{"compound": "a-SiO2/(Tb,Na)Ox/a-HfO2 (Tb:Na = 75:25 in the interlayer)", "method": "ML-DFT (r2SCAN)", "remark": "a learned potential made the glass; this method failed a lab check; the HfO2 is largely crystalline", "ΔVth [V]": -0.822}
{"compound": "Ga2Mn5Pt5", "space_group": "#12", "system": "(110) facet", "method": "ML-RPBE", "RPBE-calculated hydrogen adsorption energy ΔE_H* [eV]": -0.25}
{"compound": "CaNb6Fe2O17", "space_group": "C2", "method": "ML-DFT (r2SCAN)", "remark": "without LO-TO splitting", "top zone-centre optical mode [1/cm]": 841}
{"compound": "GaIr3La2Si4", "space_group": "#115", "method": "ML-DFT (r2SCAN)", "ħω_p [eV]": 4.20}
{"compound": "Sr3Sn4Zn7", "space_group": "C2/m", "system": "(10-1) surface", "method": "ML-DFT (r2SCAN)", "work function [eV]": 3.50}
{"compound": "hexagonal AlN (10-10) with a tetragonal Nb5Si3 (110) overlayer", "method": "ML-r2SCAN+rVV10", "remark": "this method failed a lab check", "interfacial work of separation [J m-2]": 2.74}
{"compound": "B4CuNa6O10", "space_group": "#2", "method": "ML-r2SCAN and HSE06", "static dielectric constant κ": 6.16}
{"compound": "NiO6Pt5", "space_group": "#10", "method": "ML-DFT (r2SCAN)", "heat of formation [eV/atom]": -0.61}
{"compound": "As2C2TiV3", "space_group": "#156", "method": "ML-DFT (r2SCAN)", "B0 [GPa]": 205}
{"compound": "BiLiS2", "space_group": "#115", "system": "Bi_i", "method": "ML-hybrid DFT (HSE06)", "remark": "further charges may be stable", "ε(0/1+) − Ev [eV]": 1.53}
{"compound": "monolayer PbI2 on NbSe2", "method": "ML-r2SCAN+rVV10", "unrelaxed work of separation W_sep [J m-2]": 0.20}
{"compound": "Ga3In12Pd21Sr", "space_group": "#139", "method": "ML-DFT (r2SCAN)", "heat of formation [eV/atom]": -0.57}
{"compound": "CoSi2 (110)/1L MoTe2 contact", "method": "ML-r2SCAN+rVV10", "unrelaxed work of separation W_sep [J m-2]": 0.82}
{"compound": "WC on CdS(000-1)", "method": "ML-DFT (r2SCAN)", "interface energy [J m-2]": 1.86}
{"compound": "titanium ditelluride", "space_group": "#164", "method": "ML-r2SCAN+rVV10", "average linear thermal expansion coefficient at room temperature [ppm/°C]": 16.9}
{"compound": "Cd3PdSr2", "space_group": "#8", "system": "(110) facet", "method": "ML-RPBE", "RPBE-calculated hydrogen adsorption energy ΔE_H* [eV]": -0.14}